Predictions of a model fitted to DFT for possibly hypothetical materials (not first-principles results).

With ML-r²SCAN+rVV10 with HSE06 band edges, we obtain for Ti₂AlN(0001)/Nd₂O₃(0001) (remark: this method failed a lab check; 4f levels left out) a φBn of 0.79 eV.
With ML-r²SCAN+rVV10 with HSE06 band edges, we obtain for Co₂MnSn(100)/InSe(0001) [P6₃/mmc] (remark: this method failed a lab check) a φBn of 0.50 eV.